ML-HSE06 hybrid DFT gives Al5B2Sb2As3S11 in P2/m, no. 10 an estimated energy gap of 1.47 eV.

ML-PBE0 predicts that thallium dihydrogen arsenate (TlH2AsO4) in I-42d, no. 122 has an estimated energy gap of 6.10 eV.